Estimates, from a fitted model

# ML-estimated shear modulus [GPa]; ML-estimated linear thermal expansion coefficient [10⁻⁶/K]
Ca2BeAsP | 39.2, 12.5
FeSeO3 | 32.8, 13.1
Zr₂AgC | 57, 8.1
Ni₀.₈Co₃.₂B₃ [C2/c] | 120, 10.8
BaCuSb | 31.4, 15.3
K2Ni2O3 | 20.2, 21.4
HfB1.182O0.788 | 156, 6.3
Rb₀.₃Cs₁.₇PdC₂ | 11.9, 21.2